## CoAl(110) on KBr(001) (rock salt structure)
ML-r2SCAN+rVV10 with HSE06 band edges results
n-SBH: 2.65 eV

## Ga3ScY2Sr3O12 (P-1, no. 2)
ML-GW (G0W0 from r2SCAN) results
predicted bandgap energy: 6.16 eV

## PbBa4O6 (R-3c, no. 167), (10-14) face, from the bulk band edges
ML-DFT-r2SCAN results
IP: 3.67 eV

## non-crystalline GeO (atomic ratio Ge:O = 21:79)
ML-r2SCAN+D3 results
remark: a learned potential made the glass
predicted band gap excluding tail states: 3.78 eV

## V3Rh on AlGaN2(10-10)
ML-r2SCAN with HSE06 band edges results
remark: this method failed a lab check
n-SBH: 1.57 eV

## GaW2Nb (P4/nmm, no. 129), (001) face
ML-DFT-r2SCAN results
E_vac − EF: 3.96 eV

## Li6O4C2N8 (C2/m, no. 12)
ML-r2SCAN+rVV10 results
mh: 4.6 m_e

## AlSc3Gd4O12 (Cmc2_1, no. 36)
ML-r2SCAN, with HSE06's ε∞ results
εs: 17.8

## Zn2IrCa (Pnma, no. 62)
ML-DFT-r2SCAN results
E_f: -0.42 eV per atom

## hexagonal WN(0001)/trigonal Ge2As2Te5(0001) junction
ML-r2SCAN+rVV10 results
remark: this method failed a lab check
interface separation energy: 2.23 J m-2

## non-crystalline SiAsTeSe (atomic ratio Si:As:Te:Se = 12:12:33:43)
ML-r2SCAN+D3 results
remark: a learned potential made the glass
energy of formation (E_form): -0.09 eV per atom

## non-crystalline NiIrAlN (atomic ratio Ni:Ir:Al:N = 44:26:8:22)
ML-DFT-r2SCAN results
remark: a learned potential made the glass
mass density ρm: 11.49 g/cm^3